Surrogate-model predictions

{"compound": "rhombohedral Y2C(0001)/orthorhombic BaPdS2(110) interface", "method": "surrogate r2SCAN+rVV10", "remark": "this method failed a lab check: work of separation", "work of separation W_sep [J m-2]": 2.94}
{"compound": "orthorhombic CaAg(001)/hexagonal Mg(0001) interface", "method": "surrogate r2SCAN+rVV10", "work of separation W_sep [J m-2]": 1.39}
{"compound": "cubic TlBr(110)/cubic Rb2PtCl6(110) interface", "method": "surrogate r2SCAN+rVV10", "work of separation W_sep [J m-2]": 0.21}
{"compound": "Fm-3m Pt(100) on I4/mcm Cr5B3(001)", "method": "surrogate r2SCAN+rVV10", "work of separation W_sep [J m-2]": 6.48}
{"compound": "hexagonal Hf2S(0001)/rhombohedral TlErS2(0001) interface", "method": "surrogate r2SCAN+rVV10", "remark": "this method failed a lab check: work of separation", "work of separation W_sep [J m-2]": 1.45}
{"compound": "rhombohedral LiPb(11-20)/D8m W5Si3(110) interface", "method": "surrogate r2SCAN+rVV10", "work of separation W_sep [J m-2]": 2.07}
{"compound": "C2/m CuAl(11-2) on Fm-3m CsH(110)", "method": "surrogate r2SCAN+rVV10", "remark": "this method failed a lab check: work of separation", "work of separation W_sep [J m-2]": 1.08}
{"compound": "trigonal Ag2F(01-11)/orthorhombic Cu2SnTe3(010) interface", "method": "surrogate r2SCAN+rVV10", "work of separation W_sep [J m-2]": 0.83}
{"compound": "rutile-type RuO2(110)/tetragonal BaSe3(100) interface", "method": "surrogate r2SCAN+rVV10", "remark": "this method failed a lab check: work of separation", "work of separation W_sep [J m-2]": 0.92}
{"compound": "Au(001) bonded to LiF(001) (rock salt type)", "method": "surrogate r2SCAN+rVV10", "remark": "this method failed a lab check: a work of adhesion's change between two substrates", "work of separation W_sep [J m-2]": 0.46}
{"compound": "Im-3m Li(111) on Fm-3m LiCl(100)", "method": "surrogate r2SCAN+rVV10", "remark": "this method failed a lab check: work of separation", "work of separation W_sep [J m-2]": 0.32}
{"compound": "tetragonal Hf3Te2(001)/rhombohedral MgTiO3(01-12) interface", "method": "surrogate r2SCAN+rVV10", "remark": "this method failed a lab check: work of separation", "work of separation W_sep [J m-2]": 0.43}
{"compound": "Fm-3m Ag(111) on Fm-3m PbS(111)", "method": "surrogate r2SCAN+rVV10", "remark": "this method failed a lab check: work of separation", "work of separation W_sep [J m-2]": 0.58}
{"compound": "C2 Ni5Ge3(110) on Fm-3m YN(100)", "method": "surrogate r2SCAN+rVV10", "remark": "this method failed a lab check: work of separation", "work of separation W_sep [J m-2]": 1.89}
{"compound": "hexagonal NdGa2(10-12)/tetragonal Pt2Si(112) interface", "method": "surrogate r2SCAN+rVV10", "work of separation W_sep [J m-2]": 2.92}
{"compound": "P42/mnm MnF2(100) on P-31m CdAs2O6(10-10)", "method": "surrogate r2SCAN+rVV10", "work of separation W_sep [J m-2]": 0.78}
{"compound": "CuAu-I-type MnPt(110)/monoclinic Te2O5(001) interface", "method": "surrogate r2SCAN+rVV10", "remark": "this method failed a lab check: work of separation", "work of separation W_sep [J m-2]": 1.64}
{"compound": "tetragonal CoPt(001)/α-CaF2(110) interface", "method": "surrogate r2SCAN+rVV10", "remark": "this method failed a lab check: work of separation", "work of separation W_sep [J m-2]": 0.73}
{"compound": "hexagonal BaNiO3(10-10)/hexagonal Al5C3N(0001) interface", "method": "surrogate r2SCAN+rVV10", "work of separation W_sep [J m-2]": 0.83}
{"compound": "tetragonal SnO2(110)/α-CaF2(110) interface", "method": "surrogate r2SCAN+rVV10", "work of separation W_sep [J m-2]": 1.12}
{"compound": "P63/mmc Re(0001) on P4/ncc Sr3SiO5(110)", "method": "surrogate r2SCAN+rVV10", "remark": "this method failed a lab check: work of separation", "work of separation W_sep [J m-2]": 1.25}
{"compound": "Cmce CoGe2(110) on Pm-3m Ti3AlC(110)", "method": "surrogate r2SCAN+rVV10", "work of separation W_sep [J m-2]": 4.71}
{"compound": "rhombohedral perovskite LaCuO3(11-20)/γ-Sr2GeSe4(100) interface", "method": "surrogate r2SCAN+rVV10", "remark": "this method failed a lab check: work of separation", "work of separation W_sep [J m-2]": 0.68}
{"compound": "body-centered cubic Mo(110)/cubic Mo3Ga(110) interface", "method": "surrogate r2SCAN+rVV10", "work of separation W_sep [J m-2]": 5}